Properties predicted by machine learning for possibly hypothetical materials (not calculations):

ML-r2SCAN meta-GGA gives SrZn(CN2)2 in Cmcm an electronic contribution to the dielectric constant of 3.47.

ML-r2SCAN meta-GGA gives LiTi2Cd2Ag3S8 in P1 an ε∞ (r2SCAN) of 6.51.

ML-HSE06 hybrid DFT predicts that Sr3AlWN5 in P1 has an electronic contribution to the dielectric constant of 4.74.

ML-HSE06 hybrid DFT gives Pb2CdS3 in P-3m1 an electronic contribution to the dielectric constant of 10.6.

ML-r2SCANh predicts that SeO3 in P4/nmm has an electronic contribution to the dielectric constant of 3.62.

ML-r2SCAN+U and HSE06 gives AgVP2O7 in P21/c an electronic contribution to the dielectric constant of 3.19.

ML-r2SCAN meta-GGA gives BeHfO3 in R3c an ε∞ (r2SCAN) of 4.01.

ML-HSE06 hybrid DFT gives TlAl7Cr7GeSb8O48 in C2 an electronic contribution to the dielectric constant of 4.85.

ML-r2SCANh predicts that BaCa4LaNbO8 in Pc has an electronic contribution to the dielectric constant of 4.34.

ML-r2SCAN meta-GGA predicts that (NH4)2MoO4 in C2/m has an ε∞ (r2SCAN) of 2.78.

ML-r2SCAN meta-GGA gives Ba2HfGeO6 in I4/m an electronic contribution to the dielectric constant of 4.33.

ML-HSE06 hybrid DFT gives Cs2SO4 in Cmcm an electronic contribution to the dielectric constant of 2.38.

ML-HSE06 hybrid DFT gives Cr15Ta16TeO88 in R3m an electronic contribution to the dielectric constant of 3.93.

ML-r2SCAN+U and HSE06 predicts that Ra2SrNpO6 in P21/c has an electronic contribution to the dielectric constant of 3.78.

ML-r2SCAN meta-GGA predicts that Rb2AgGaAs2 in Ibam has an ε∞ (r2SCAN) of 8.7.

ML-r2SCAN meta-GGA predicts that NaSbO3 in R-3 has an ε∞ (r2SCAN) of 3.08.